Estimates, from a fitted model

Each compound, then its ML-estimated band-gap energy [eV]
Al2Ga4K2S16Sn3 = 2.83
Gd4Hf4O15Tl2 = 4.19
BeIn2O7Sc2 = 4.36
BaO3P = 6.63
Sb2Se2.14S0.86 = 1.26
Yb0.6Sc0.4F3 = 5.08
HoRbSe3Zn = 2.51
CuDyOH2 = 2.17